| Formula | Space group | Method | CIELAB lightness |
|---|---|---|---|
| Sr6ZnP2Pd4 | P-6m2, hexagonal | ML-r²SCAN | 69 |